amorphous As92Ba8 oxide | ML-r2SCAN+rVV10 (remark: a learned potential made the glass) | Young's modulus: 43.2 GPa
crystalline AgTi/a-HfO₂ interface, with 2 O/nm² at the interface | ML-r²SCAN (remark: a learned potential made the glass; this method failed a lab check) | effective work function: 3.75 eV
Si₀.₄₃₇₅Ge₀.₅₆₂₅/Si₀.₃₇₅Ge₀.₆₂₅ grown on InP(001) | ML-HSE06+SOC (remark: this method failed a lab check) | hole barrier from the first layer into the second: -0.03 eV
rhombohedral YMg₂SbSe₆ [R3] | ML-r²SCAN (remark: without LO-TO splitting) | highest zone-center phonon: 258 cm⁻¹
melt-quenched amorphous GeTeSe (atomic ratio Ge:Te:Se = 33:37:30) | ML-r2SCAN with HSE06's shift (remark: a learned potential made the glass; this method failed a lab check) | estimated Tauc gap: 0.78 eV
Pd7RhS8 [Pm] | ML-r2SCAN+U (remark: without LO-TO splitting) | highest zone-center phonon: 408 cm⁻¹
BaSr3Zn2 [C2/m] | ML-r²SCAN | formation energy: -0.11 eV per atom
tetragonal CdZn₂GeSb₂S₂ [I-4m2] | ML-r²SCAN | estimated band gap: 0.09 eV
Ta(110) on top of anti-CdI2-type Nb₂C(01−12) | ML-r2SCAN+rVV10 (remark: this method failed a lab check) | work of separation: 4.17 J/m²
Mo(110) on top of B-type pentoxide-type Ta₂O₅(100) | ML-r2SCAN+rVV10 (remark: this method failed a lab check) | work of separation: 1.96 J/m²
Sr2PO4Br [Pbcm], (010) surface, from the bulk band edges | ML-r²SCAN | ionization energy: 6.46 eV
orthorhombic SrCo₂Al₃ [Cmcm], (0 1 0) facet | ML-RPBE | adsorption energy of H by RPBE: -0.52 eV